Approximate values from a learned model for real and hypothetical materials:

ML-HSE06 + SOC gives the junction between SiGe (Ge fraction 0.65625) and MgS on a (001) Si₀.₅Ge₀.₅ substrate (remark: this method failed a lab check) a VBO (Si₀.₃₄₃₇₅Ge₀.₆₅₆₂₅ − MgS) of 2.49 eV. ML-HSE06 + SOC predicts that Zn0.0625Cd0.9375Se/MgSe0.8125Te0.1875 on AlSb(110) (remark: this method failed a lab check) has a CBO (MgSe₀.₈₁₂₅Te₀.₁₈₇₅ − Zn₀.₀₆₂₅Cd₀.₉₃₇₅Se) of 1.14 eV. ML-r2SCAN+rVV10 with HSE06 band edges gives Cmcm NbB(010) on C2/c Al2Ge2O7(11-1), fit 2 (remark: this method failed a lab check) a Schottky barrier to the conduction band of 0.88 eV. ML-r2SCAN+rVV10 predicts that Y₂GeO₅(110) (C2/c) grown on Cu₂ZnSnS₄(100) (I-4) (remark: this method failed a lab check) has a separation work of 0.84 J/m². ML-r2SCAN predicts that a film of crystalline In on a-Al₂O₃, with 4.5 O/nm² at the interface (remark: a learned potential made the glass) has an unrelaxed W_sep of 2.33 J/m². ML-r2SCAN+rVV10 with HSE06 band edges gives Te vacancy in Be5Te4Se [I-4] (in the growth that favours it most) (remark: further charges may be stable) a formation energy with the Fermi level at midgap of 3.60 eV. ML-RPBE gives Ni₂As₂Ge (11-20) [P3m1, no. 156] a RPBE adsorption energy of N of 1.29 eV. ML-r2SCAN gives La2Y4AgPd [P63mc] an enthalpy of formation of -0.28 eV per atom.